Approximate values from a learned model for possibly hypothetical materials (not simulated directly):

At the ML-r2SCAN+rVV10 with HSE06 band edges level, Nb (110) on a Si2N2O (010) substrate shows an electron barrier of 3.69 eV.
According to ML-r2SCAN+rVV10 with HSE06 band edges, Pt (111) on a Mg-terminated KMgF3 (001) substrate has an electron barrier of 5.72 eV.